# ML estimates for known or invented materials (not calculations)

## Ag4CrSn3Te8 (space group No. 166)
ML-r2SCAN+D3 results
formation energy: -0.20 eV/atom